Estimated by a model fitted to DFT

estimated HSE06 gives an interstitial Mn atom and a single N interstitial on neighbouring sites in HfO2 (Pca21) an energy gain upon Mn_i(+2) + N_i(0) → Mn_i–N_i(+2) of 1.02 eV. ML-predicted HSE06 predicts that the V_Sn defect adjacent to a single Zr atom replacing Sn in litharge-type SnO has a fixed-charge binding energy for Zr_Sn(0) + v_Sn(-2) → Zr_Sn–v_Sn(-2) of 0.1 eV. estimated HSE06 gives the first-neighbour pair formed by Ag occupying one Ga site and Fe substituting for Ga in wurtzite GaN an energy lowering upon pairing, Ag_Ga(-1) + Fe_Ga(0) → Ag_Ga–Fe_Ga(-1) of 0.32 eV. ML-predicted HSE06 predicts that Cl on C's site next to Zn on C's site in 4H-SiC has a binding energy (positive if they attract) (between neutral defects) of 3.89 eV. ML-predicted HSE06 gives the nearest-neighbour pair of an interstitial Ga atom and a single N interstitial in β-Ga2O3 (C2/m) a binding energy (positive if they attract) (Fermi level at the conduction band's bottom) of 1.45 eV. surrogate HSE06 predicts that the nearest-neighbour configuration of substitutional C on the Si site and the Be_i defect in c-Si has a binding energy for all-neutral constituents of 0.54 eV. ML-estimated HSE06 gives the Ca_Zn-N_Se complex in zinc-blende ZnSe (F-43m) a binding energy of the pair in charge state -1 of 0.43 eV. ML-HSE06 gives chlorine replacing an oxygen atom paired with lithium at a zirconium site in monoclinic ZrO2 (P21/c) a reaction energy gain for Cl_O(+1) + Li_Zr(-3) → Cl_O–Li_Zr(-2) of 2.11 eV.